These calculated values have been blurred a little, so none is exact

{"compound": "InP (indium(III) phosphide)", "system": "migration of the Pt interstitial, q = 0", "method": "approximate r²SCAN", "three-dimensional migration energy [eV]": 0.67}
{"compound": "GaAs", "space_group": "F-43m", "system": "Cr migration by the interstitial mechanism, zinc-blende, charge +1, unpaired electrons: 5", "method": "approximate r²SCAN", "three-dimensional migration energy [eV]": 0.19}
{"compound": "polar orthorhombic hafnia", "system": "migration of the Cr interstitial, q = 0, unpaired electrons: 2", "method": "approximate HSE", "remark": "If the spin changes on the way, to 4 unpaired electrons, the barrier in r2SCAN could be as low as 1.75 eV; If the spin changes on the way, to 4 unpaired electrons, the barrier in HSE06 could be as low as 1.60 eV", "E_mig along [0 0 1] [eV]": 1.84}
{"compound": "rock-salt zirconium mononitride", "system": "diffusion of the F(N)-V(N) complex", "method": "approximate r²SCAN", "three-dimensional migration energy [eV]": 2.48}
{"compound": "zircon-type ZrSiO₄", "system": "migration of the Fe interstitial, q = +3, unpaired electrons: 5", "method": "approximate r²SCAN", "E_mig along [0 0 1] [eV]": 0.63}
{"compound": "fluorite-type calcium fluoride", "system": "diffusion of the Be(Ca)-V(Ca) complex, q = -2", "method": "approximate r²SCAN", "three-dimensional migration energy [eV]": 1.78}
{"compound": "SnO", "space_group": "P4/nmm", "system": "Si migration by the interstitial mechanism, tetragonal, charge 0", "method": "approximate r²SCAN", "remark": "In r2SCAN a form with the displaced host atom further from the guest, or the host further rearranged, lies up to 0.2 eV below the lowest compact form; In r2SCAN, at the lowest form, the triplet lies only +0.07 eV from the closed shell before it relaxes, and no path was calculated in it", "2D migration barrier in the (0 0 1) plane [eV]": 1.99}
{"compound": "AlAs", "space_group": "F-43m", "system": "Zr migration by the vacancy mechanism, zinc-blende, on Al's site, paired with a vacancy of Al, charge -2", "method": "approximate r²SCAN", "three-dimensional migration energy [eV]": 1.31}
{"compound": "θ-aluminum oxide", "system": "diffusion of the Be(Al)-V(Al) complex, q = -4", "method": "approximate r²SCAN", "remark": "The guest and the vacancy have formal charges of one sign, so they may repel, and be kept together only by the definition", "E_mig along [0 1 0] [eV]": 1.59}
{"compound": "diamond-cubic carbon", "system": "migration of the Be interstitial, q = +2", "method": "approximate HSE", "three-dimensional migration energy [eV]": 1.6}
{"compound": "ordered ferroelectric Hf₀.₅Zr₀.₅O₂", "system": "migration of the P interstitial, q = +5", "method": "approximate r²SCAN", "remark": "r2SCAN's barrier changed by -0.33 eV from the smaller supercell to the larger, so it may not be converged in the cell's size", "E_mig along [1 0 0] [eV]": 1.29}
{"compound": "bulk 2H-tungsten diselenide", "system": "migration of the Au interstitial, q = +1", "method": "approximate r²SCAN", "remark": "r2SCAN's barrier changed by -0.12 eV from the smaller supercell to the larger, so it may not be converged in the cell's size", "2D migration barrier in the (0 0 1) plane [eV]": 0.1}